A fitted model's guesses for real and hypothetical materials

1. Au$_6$GeWSe$_8$ (F$\bar{4}$3m, No. 216), 300 K: ML-DFT-r2SCAN phonon frequency below which 50% of the heat is carried 17.0 1/cm
2. MgSO$_4$ (Amm2, No. 38): ML-DFT-r2SCAN ω$_{LO}$,max at Γ 1290 1/cm
3. SrYbCo$_4$Cu intermetallic (I4/mmm, No. 139): ML-DFT-r2SCAN solar absorptance α$_s$ (opaque) 42.9 %
4. Mg2FeIrP2 (Ibam): ML-DFT-r2SCAN dip reflectivity R$_{dip}$ 33.6 %
5. BiGaSeO$_6$ (P312, No. 149), (11$\bar{2}$2) slab, from the bulk band edges: ML-DFT-HSE06 electron affinity 4.02 eV
6. CaRhGe3 (I4mm): ML-DFT-r2SCAN bulk modulus B 93 GPa
7. ordered CdTe$_{0.5}$Se$_{0.5}$ (R3m, No. 160): ML-r2SCAN shifted to the HSE06 gap predicted onset energy in excess of the band gap E$_g$ 0.082 eV
8. cesium bismuth vanadium oxide (Cs$_2$BiVO$_4$) (Pnma, No. 62): ML-DFT-r2SCAN net spin moment 0.000 μB/atom
9. BaSnGeO$_5$ (C2/c, No. 15): ML-DFT-HSE06 reflectance R (hν < E$_g$) 0.089
10. GeSb (P-3m1): ML-r2SCAN+rVV10 CIELAB lightness 76.0
11. La4Ni3Ge (Pmm2): ML-DFT-r2SCAN longitudinal acoustic velocity 3.31 km s⁻¹
12. Cs$_3$Y$_2$(NH$_2$)$_9$ (R$\bar{3}$c, No. 167): ML-DFT-r2SCAN predicted minimum vertical gap between the valence and conduction bands 3.31 eV
13. Sc2Ni3B6 (Cmmm): ML-DFT-r2SCAN elastic constant C$_{12}$ 115 GPa
14. SrPtAl intermetallic (C2/m, No. 12): ML-DFT-r2SCAN smallest principal Drude plasma energy ħω_p 2.11 eV
15. AgMgAlO3 (Cmcm): ML-r2SCAN shifted to the HSE06 gap predicted onset energy in excess of the band gap E$_g$ 0.927 eV
16. LaZn$_5$ intermetallic (P6$_3$22, No. 182): ML-DFT-r2SCAN interband part of Im ε(ω) at a photon energy of 5 eV 7.06